Estimated by a model fitted to DFT

Compound & Theory & Remark & Ideal work of separation [J m⁻²] \\
\hline
orthorhombic W$_{2}$C(111)/hexagonal NbN(10$\bar{1}$1) interface & surrogate r2SCAN+rVV10 & - & 4.39 \\
P-3m1 MgBr2(0001) on R-3m KLaS2(0001) & surrogate r2SCAN+rVV10 & - & 0.18 \\
Fm-3m PtSn2(111) on P6/mmm ThNi2(10-10) & surrogate r2SCAN+rVV10 & - & 2.81 \\
tetragonal Pd$_{4}$S(110)/cubic YAg(111) interface & surrogate r2SCAN+rVV10 & - & 4.33 \\
cubic Nb$_{3}$Sn(100)/cubic Fe(110) interface & surrogate r2SCAN+rVV10 & - & 3.84 \\
hexagonal TaSi$_{2}$(0001)/rhombohedral NaInSe$_{2}$(01$\bar{1}$2) interface & surrogate r2SCAN+rVV10 & this method failed a lab check: work of separation & 1.01 \\
hexagonal Nb$_{5}$N$_{6}$(0001)/cubic Pd$_{13}$Te$_{3}$(111) interface & surrogate r2SCAN+rVV10 & - & 2.99 \\
cubic InTe(110)/tetragonal MgF$_{2}$(110) interface & surrogate r2SCAN+rVV10 & this method failed a lab check: work of separation & 0.37 \\